Task: estimate the ML-RPBE result for the Hf4CrIn3Mo2C4(110) surface in F-43m.
Answer: adsorption energy of O by RPBE -1.97 eV